Estimated by a model fitted to DFT

surrogate HSE06 run on monoclinic HfO2 (P21/c), nearest-neighbor pair of interstitial O and La on the Hf site (remark: shallow levels aren't counted) finished: transition level above valence band (0/-1) = 1.26 eV